A fitted model's guesses (not calculations).

When β-AlIn0.5Ga0.5O3/β-Al1.5Ga0.5O3 on β-Ga2O3(001) is calculated with an ML model of a dielectric-dependent hybrid + SOC (remark: this method failed a lab check), the hole barrier from the first layer into the second is 0.35 eV. We ran ML-PBEsol + SOC on GdY4B2C3Se3 (P1) and found that its resistivity at 300 K is 54 μΩ cm. When the Sr₂ScAlS₅(010) surface (Cmc2₁) is calculated with ML-r2SCAN+D4, the ionization potential is 5.91 eV. When V on Mg's site in MgSnP2 (I-42d) is calculated with an ML model of the study of a defect (r2SCAN, against HSE06's band edges) (remark: further charges may be stable), the defect's formation energy in mid-gap, under the growth that favours it is 1.50 eV. When crystalline Zr₃MoN₄ on amorphous HfO₂, with 4.5 O/nm² at the interface is calculated with ML-r2SCAN (remark: a learned potential made the glass), the unrelaxed work of separation is 4.97 J/m². When RbBiSe₂ (R3̄m) is calculated with ML-HSE06, the electronic permittivity is 7.89. When Mo3RhO7 (Amm2) is calculated with ML-r2SCAN, the estimated band gap is 0.00 eV. When the neutral Ge vacancy (V(Ge)) in LiGeTaO₅ (Cm) (μ_Ge at the Ge-rich limit) is calculated with ML-r2SCAN, the formation energy is 9.00 eV. We ran ML-revTPSS on Y7In3B7Ir22 (P4/nmm) and found that its estimated band gap is 0.00 eV. When Ag₃RuCl₂F₆ (C2/m) is calculated with ML-r2SCAN, the hole mass is 1.57 m_e. When LiRuF₆ (C2/m) is calculated with ML-r2SCAN, the formation energy is -2.30 eV per atom. When cobalt-hafnium-iron-phosphorus amorphous alloy (44 at.% Co, 21 at.% Hf, 15 at.% Fe and 20 at.% P) is calculated with ML-r2SCAN (remark: a learned potential made the glass; the modulus is about 15% above a fully relaxed glass's), the Young's modulus is 158 GPa. When Y in Ru at 600 K is calculated with ML-r2SCAN, the free energy of segregation to grain boundaries is -1.12 eV. When Ca₄MnSe₅ (I4̄) is calculated with ML-r2SCAN+rVV10 (remark: without LO-TO splitting), the highest zone-center phonon frequency is 229 cm⁻¹. We ran ML-HSE06 + SOC on the junction between ZnSe₁₋ₓTeₓ (x = 0.0625) and Cd₀.₄₃₇₅Mg₀.₅₆₂₅S₀.₆₈₇₅Se₀.₃₁₂₅, (001) orientation, at the in-plane lattice constant of MgS (remark: this method failed a lab check) and found that its hole barrier from the first layer into the second is 0.91 eV. When a-La₃₇.₂Ta₃.₄Si₂.₁O₃₄.₃N₂₂.₉ is calculated with ML-r2SCAN with HSE06's shift (remark: a learned potential made the glass; this method failed a lab check), the estimated Tauc gap is 2.99 eV. When I41/amd Mg2NF(001) on P21/c Ba3P14(10-1) is calculated with ML-r2SCAN+rVV10 with HSE06 band edges, the valence offset (film less substrate) is 0.33 eV. We ran ML-r2SCAN on PbAl₂Bi₂O₇ (R32) (remark: without LO-TO splitting) and found that its highest zone-center phonon frequency is 874 cm⁻¹. We ran ML-r2SCAN on the Ca₂MgCoO₆(102̄) surface (P2₁/c) and found that its surface energy is 1.26 J/m². We ran ML-r2SCAN with HSE06 band edges on the α-FeSi₂/ZnO (0001̄) metal-semiconductor junction (remark: this method failed a lab check) and found that its electron barrier is -0.04 eV. We ran ML-r2SCAN+D4 on the SiSe(112̄0) surface (R3m) and found that its surface energy is 0.34 J/m². When a ZnF₂ (100) [P4₂/mnm]/ScAlN₂ (100) [Pmc2₁] [wurtzite (11-20)] stack, fit 2 is calculated with ML-r2SCAN+rVV10 with HSE06 band edges, the valence offset (film less substrate) is -2.94 eV. We ran ML-r2SCAN with HSE06's shift on a-Sn-Ga-Si-O (cation ratio Sn:Ga:Si = 50:28:22) (remark: a learned potential made the glass; this method failed a lab check) and found that its estimated Tauc gap is 2.95 eV. We ran ML-r2SCAN+rVV10 on TiPtGe (110) [F4̄3m] on a KAlF₄ (102) [P4/mbm] substrate (remark: this method failed a lab check) and found that its work of separation is 0.73 J/m².